# Surrogate-model predictions (not first-principles results)

Compound & Space group & System & Theory & Remark & (0/-) defect level above the top of the valence band [eV] \\
\hline
C3H8BrNPd & P21/c & Pd on Br's site & ML-r²SCAN with HSE06 band edges & further charges may be stable & 2.85 \\
LiCuS & R-3m & S vacancy & ML-HSE06 hybrid DFT & further charges may be stable & 2.15 \\
Ba2 Bi1 Mg1 Sb1 & Cmc21, orthorhombic & Ni_{Mg} & ML-HSE06 hybrid DFT & further charges may be stable & 0.51 \\
Al1 Ca1 P1 Se1 & R3m, rhombohedral & Ag_{Ca} & ML-HSE06 hybrid DFT & further charges may be stable & 0.52 \\
Ga3 In6 P3 Sb4 Se12 & P-1, triclinic & Se_{In} & ML-r²SCAN+rVV10 with HSE06 band edges & further charges may be stable & 0.40 \\
Be2 Te3 Zn1 & Cc, monoclinic & Be_{i} & ML-DD-RSH-CAM & further charges may be stable & 2.28 \\
Ag2 O1 Se2 Sn1 & Cmc21, orthorhombic & V_{O} & ML-HSE06 hybrid DFT & further charges may be stable & 0.62 \\
As1 O3 Sb1 & P21/c, monoclinic & H_{i} & ML-DD-RSH-CAM & further charges may be stable & 3.97 \\
bytízite (Cu3SbSe3) & - & V_{Cu} & ML-r²SCAN with HSE06 band edges & further charges may be stable & 0.01 \\
Sb4(P2Se6)3 & P21/c & N on Se's site & ML-HSE06 hybrid DFT & further charges may be stable & 0.23 \\
Ba5 O9 Pt2 & P321, trigonal & N_{O} & ML-HSE06 hybrid DFT & further charges may be stable & 1.66 \\
Ba1 Cl3 H1 O9 & P21/c, monoclinic & V_{H} & ML-HSE06 hybrid DFT & further charges may be stable & 2.01 \\
La2O3 & P-3m1 & N on O's site & ML-r2SCAN meta-GGA & further charges may be stable & 2.17 \\
Ga3 In1 O6 & P-1, triclinic & Mg_{In} & ML-HSE06 hybrid DFT & further charges may be stable & 0.85 \\
Li3PSe4 (lithium tetraselenophosphate) & Pmn21, orthorhombic & Se_{P} & ML-r²SCAN+rVV10 with HSE06 band edges & further charges may be stable & 1.61 \\
As2 O2 Se1 & P4/mnc, tetragonal & C_{As} & ML-r²SCAN+rVV10 with HSE06 band edges & further charges may be stable & 0.48 \\
MgGa2O4 & Fd-3m & Mg on Ga's site & ML-r²SCAN with HSE06 band edges & further charges may be stable & 1.30 \\
Li3SbO4 (lithium orthoantimonate) & P2/c, monoclinic & Sn_{Sb} & ML-DD-RSH-CAM & further charges may be stable & 2.47 \\
ZnGeS2 & P3m1 & S vacancy & ML-HSE06 hybrid DFT & further charges may be stable & 1.48 \\
Mg2 O7 Sb2 & C2/m, monoclinic & Fe_{Mg} & ML-DD-RSH-CAM & further charges may be stable & 6.14 \\
K2Zn(H2P2O7)2·2H2O & P-1, triclinic & Li_{Zn} & ML-DD-RSH-CAM & further charges may be stable & 3.35 \\
Ag2 Cd1 O4 & I41/a, tetragonal & Cl_{O} & ML-HSE06 hybrid DFT & further charges may be stable & 2.06 \\
In3SbTe2 (IST) & P3m1, trigonal & V_{In} & ML-r²SCAN with HSE06 band edges & further charges may be stable & 0.00 \\
Cs8NaLi7Si8Te24 & Pm & N on Cs's site & ML-HSE06 hybrid DFT & further charges may be stable & 0.96 \\